Rough figures, taken from calculations and perturbed at random

Compound  Symmetry  Case  Theory  Remark  Result
β-gallium oxide  -  complex of O-site C and Ga-site Sn (C_O–Sn_Ga)  approximate hybrid DFT (HSE06)  C_O–Sn_Ga(+5) may not be converged  pairing energy (C_O^+4 + Sn_Ga^+1 → (C_O–Sn_Ga)^+5, energy cost of separating the pair) -1.42 eV
monoclinic ZrO2  P21/c  Ta on Zr's site next to interstitial H  approximate hybrid DFT (HSE06)  -  pairing energy (Ta_Zr^+1 + H_i^-1 → (Ta_Zr–H_i)^0, energy cost of separating the pair) 0.2 eV
sinoite (disilicon dinitride oxide)  -  complex of Si-site Al and Si-site B (Al_Si–B_Si)  approximate hybrid DFT (HSE06)  -  Ec − ε(+1/0) 6.59 eV
zircon-type ZrSiO4  -  Au_i migration, 1+ charge state  approximate DFT (r2SCAN)  -  migration energy barrier along the [0 0 1] direction 0.1 eV
alpha-Al2O3  R-3c  Mg on Al's site next to a vacancy of Al  approximate hybrid DFT (HSE06)  Mg_Al–v_Al(-4) may not be converged; Mg_Al–v_Al can rearrange into a lower defect  Ec − ε(−3/−4) 5.23 eV
monoclinic HfO2  P21/c  Si on Hf's site next to Ti on Hf's site  approximate hybrid DFT (HSE06)  some electrons of Si_Hf–Ti_Hf(-3) may be the host's own  ε(−2/−3) − Ev 4.94 eV
HZO  Pc  complex of O-site F and Zr-site La (F_O–La_Zr), an ordered alloy  approximate hybrid DFT (HSE06)  -  ε(+1/0) − Ev 0.4 eV
gallium nitride  -  complex of Ga-site B and Ga-site Ca (B_Ga–Ca_Ga)  approximate hybrid DFT (HSE06)  -  pairing energy (neutral defects, energy cost of separating the pair) 0.7 eV
MoS2  P63/mmc  Cr migration by the interstitial mechanism, bulk 2H, charge +1, unpaired electrons: 5  approximate hybrid DFT (HSE06)  -  Em in the (0 0 1) plane 0.48 eV
aluminum nitride  -  complex of Al-site Li and Al-site Mg (Li_Al–Mg_Al)  approximate hybrid DFT (HSE06)  -  pairing energy (Li_Al^0 + Mg_Al^0 → (Li_Al–Mg_Al)^0, energy cost of separating the pair) 0.79 eV
β-Si3N4  P63/m  Mg on Si's site next to P on Si's site  approximate hybrid DFT (HSE06)  -  ε(−1/−3) − Ev 5.04 eV
rhombohedral yttrium oxyfluoride  -  vacancy-mediated Ti diffusion on the Y sublattice, 2- charge state  approximate DFT (r2SCAN)  In r2SCAN the search met a form with two or more host atoms on other elements' sites, 2.3 eV under the path's top; The lowest form's or the saddle's largest moves, in the smaller cell and then in HSE06, add up to over 0.8 Å, so HSE06's value is less sure  Em in the (0 0 1) plane 3.13 eV
BAs  F-43m  Sn migration by the vacancy mechanism, zinc-blende, on B's site, paired with a vacancy of B, charge -2  approximate DFT (r2SCAN)  The r2SCAN search in 216 sites also met a path whose top is at only about 3.6 eV  E_mig for 3D diffusion 4.13 eV
4H-SiC  P63mc  Si on C's site next to interstitial O  approximate hybrid DFT (HSE06)  -  pairing energy (Si_C^0 + O_i^0 → (Si_C–O_i)^0, energy cost of separating the pair) 0.48 eV
zinc-blende GaAs  F-43m  S on As's site next to interstitial H  approximate hybrid DFT (HSE06)  -  pairing energy (S_As^+1 + H_i^-1 → (S_As–H_i)^0, energy cost of separating the pair) 0.53 eV
C  Fd-3m  Zr migration by the interstitial mechanism, diamond-cubic, charge 0  approximate hybrid DFT (HSE06)  r2SCAN's barrier changed by +0.37 eV from the smaller supercell to the larger, so it may not be converged in the cell's size  E_mig for 3D diffusion 3.37 eV